Surrogate-model predictions

When γ′-Cu₃Al(001) on cubic tantalum carbide (100) is calculated with ML-estimated r2SCAN+rVV10, the work of separation W_sep is 2.18 J/m2.
When rhombohedral GST124(0001) on palmierite-type strontium orthovanadate (0001) is calculated with ML-estimated r2SCAN+rVV10, the work of separation W_sep is 0.31 J/m2.
We ran ML-estimated r2SCAN+rVV10 on In(101) on CoSi(110) (FeSi structure) (remark: this method has passed no lab check, and failed one on pairs that react) and found that its work of separation W_sep is 1.6 J/m2.
We ran ML-estimated r2SCAN+rVV10 on Pmmn Cu3Al(100) on Pm-3m TmAu(111) and found that its work of separation W_sep is 2.62 J/m2.
When cubic nickel monoaluminide (110) on tetragonal Cu₂HgSiTe₄(001) is calculated with ML-estimated r2SCAN+rVV10 (remark: this method failed a lab check: work of separation), the work of separation W_sep is 0.95 J/m2.
When cubic trimolybdenum silicide (110) on cubic strontium fluoride (110) is calculated with ML-estimated r2SCAN+rVV10 (remark: this method failed a lab check: work of separation), the work of separation W_sep is 1.35 J/m2.
When P213 RhSi(110) on Pbcn AlTaO4(010) is calculated with ML-estimated r2SCAN+rVV10 (remark: this method failed a lab check: work of separation), the work of separation W_sep is 1.12 J/m2.
When orthorhombic bismuth indate (010) on hexagonal molybdenum diselenide (0001) is calculated with ML-estimated r2SCAN+rVV10, the work of separation W_sep is 0.39 J/m2.